Estimates for ideal, clean interfaces

{"compound": "Ga(010) on GeO2(100) (rutile structure)", "method": "ML-predicted r²SCAN+rVV10", "remark": "this method failed a lab check: a work of adhesion's change between two substrates", "W_sep [J/m2]": 1.1}
{"compound": "orthorhombic BaAg₂ (011)/hexagonal zirconium diboride (112̄0)", "method": "ML-predicted r²SCAN+rVV10", "W_sep [J/m2]": 1.8}
{"compound": "tetragonal SrGa₄ (101)/tetragonal cobalt distannide (100)", "method": "ML-predicted r²SCAN+rVV10", "W_sep [J/m2]": 1.5}
{"compound": "nickel (001)/zirconium carbide (110) interface", "method": "ML-predicted r²SCAN+rVV10", "remark": "this method has passed no lab check, and failed one on pairs that react", "W_sep [J/m2]": 4.6}
{"compound": "hexagonal Pm (0001)/cubic LaMg₂ (110)", "method": "ML-predicted r²SCAN+rVV10", "W_sep [J/m2]": 1.9}
{"compound": "tetragonal MnGa (001)/hexagonal Nb₂AlC (101̄0)", "method": "ML-predicted r²SCAN+rVV10", "W_sep [J/m2]": 3}
{"compound": "ε-Cu₁₅Si₄ (100)/cubic strontium telluride (100)", "method": "ML-predicted r²SCAN+rVV10", "remark": "this method failed a lab check: work of separation", "W_sep [J/m2]": 1}
{"compound": "anti-ThCr2Si2-type Gd₂BiO₂ (001)/cubic BaMoO₃ (110)", "method": "ML-predicted r²SCAN+rVV10", "W_sep [J/m2]": 2.2}
{"compound": "tetragonal Ta₂Ni (211)/α-Ga (001)", "method": "ML-predicted r²SCAN+rVV10", "W_sep [J/m2]": 3.6}
{"compound": "Pm-3m TbZn(100) on Pm-3m KZnF3(100)", "method": "ML-predicted r²SCAN+rVV10", "remark": "this method failed a lab check: work of separation", "W_sep [J/m2]": 2.9}
{"compound": "A15 Nb₃Te (111)/orthorhombic iron diphosphide (010)", "method": "ML-predicted r²SCAN+rVV10", "remark": "this method failed a lab check: work of separation", "W_sep [J/m2]": 3.2}
{"compound": "Im-3m K(110) on Fm-3m Li2Se(110)", "method": "ML-predicted r²SCAN+rVV10", "remark": "this method failed a lab check: work of separation", "W_sep [J/m2]": 0.4}